According to ML-HSE06 + SOC, the AlSb0.5As0.5/In0.25Al0.75As0.875P0.125 heterojunction (substrate: In0.625Ga0.375As(001)) (remark: this method failed a lab check) has a conduction band step from AlAs0.5Sb0.5 to In0.25Al0.75As0.875P0.125 of -0.15 eV.

According to ML-r²SCAN, CaMgBr4 (space group C2/c, No. 15) has an electronic contribution to the dielectric constant of 3.13.

At the ML-r²SCAN level, TiMnCo4Ge2 (space group Amm2) shows a free-carrier plasma frequency of 2.70 eV.

According to ML-r²SCAN+rVV10, CsK4NaPa2Se8 (space group P2/m) has a hole effective mass of 1.99 m_e.

According to ML-RPBE, a (110)-oriented Pd8PtBi2 surface (space group Immm, No. 71) has an OH adsorption energy (RPBE) of 0.76 eV.

At the ML-r²SCAN with HSE06 band edges level, O vacancy in CaO2 (space group C2/c) (remark: further charges may be stable) shows an ε(0/-) − E_v of 2.32 eV.

According to ML-r²SCAN+rVV10, Mg3Hf4O10(O2) (space group Cc, No. 9) has an effective mass of electrons of 9.6 m_e.

According to ML-r²SCAN, a-Al2O3 covered by largely disordered La3Lu, interfacial oxygen 7 nm⁻² (remark: a learned potential made the glass; this method failed a lab check) has a WF_eff of 3.06 eV.

At the ML-r²SCAN level, CuSr2(PO4)2 (space group P21/c, No. 14) (T = 300 K) shows an isotope-pure lattice thermal conductivity (LTC) of 2.30 W/(m·K).

At the ML-r²SCAN+rVV10 level, Cu2HgAl2Te5 (space group C2221, No. 20) shows a G-modulus of 22.9 GPa.

At the ML-r²SCAN+D3 level, amorphous gallium-germanium-tellurium (19 at.% Ga, 52 at.% Ge and 29 at.% Te) (remark: a learned potential made the glass) shows an estimated electronic gap not counting tail states of 1.27 eV.

According to ML-r²SCAN with HSE06 band edges, the LaZn5/GaN(0001) metal-semiconductor junction (remark: this method failed a lab check) has an n-type Schottky barrier of 0.79 eV.

At the ML-r²SCAN level, the GdB6/Ga2AsP(110) metal-semiconductor junction shows a specific interface energy γ_i of 1.01 J/m2.

According to ML-r²SCAN+rVV10, Y12Si5S28 (space group P1) has a bulk modulus K of 71 GPa.

According to ML-r²SCAN with hybrid band edges, an a-Zr0.9P0.1O2.05/GaN stack (remark: a learned potential made the glass; this method failed a lab check) has an electron injection barrier of 1.60 eV.

According to ML-r²SCAN, quasi-harmonic to first order, Sc4Pd3 (space group R-3m, No. 166) has an average linear CTE at 300 K (r2SCAN) of 11.6 ppm/°C.

According to ML-r²SCAN+rVV10, C11H7Cl2NS (space group P21, No. 4) has a hole effective mass of 7.3 m_e.

At the ML-r²SCAN+rVV10 level, V2Mo2S11 (space group C2) shows a bulk modulus K of 33.5 GPa.

At the ML-r²SCAN+rVV10 with HSE06 band edges level, O vacancy in CuZnNiTeO6 (space group Ibca) (in the growth that favours it most) (remark: further charges may be stable) shows a defect formation energy at mid-gap of 1.45 eV.

At the ML-r²SCAN level, Ba3Ni3Zn8 (space group Immm, No. 71) shows a free-carrier plasma frequency of 3.29 eV.

According to ML-r²SCAN, MgPt5P (space group P4/mmm, No. 123) has a free-carrier plasma frequency of 4.45 eV.

At the ML-r²SCAN level, Co2(SeO3)Cl2 (space group P21/m) shows a hole effective mass of 6.7 m_e.

At the ML-r²SCAN level, Y15Er10Al8Ga12Cu5 (space group Pmn21, No. 31) shows a bulk modulus K of 71 GPa.

According to ML-r²SCAN+rVV10, a-La-Ta-O (cation ratio La:Ta = 56:44) (remark: a learned potential made the glass) has a mass per unit volume of 7.15 g/cc.